Estimates, from a fitted model

# ML-estimated Debye θ [K]; ML-estimated formation energy [eV/atom]; ML-estimated melting point [kelvin]; ML-estimated bulk modulus [GPa]; ML-estimated thermal conductivity [W/m·K]
Cu2Mo9S11, 300 -0.68 1510 95 2.48
NbGa$_{0.92}$C$_{0.08}$Ni$_2$, 247 -0.39 1525 178 9.6
SrLuCuO$_3$, 321 -2.79 1804 107 2.82
cubic NdPt$_4$Sb$_{12}$ (Im-3), 214 -0.51 1239 98 3.46
Tm$_3$P$_3$Pt$_5$, 250 -1.21 1867 166 11.7
Imm2 YAgGe, 335 -0.69 1740 93 2.38
Ba$_3$Re$_7$, 167 0.22 1849 97 6.8
CaSc3, 297 -0.04 1308 39.9 21.7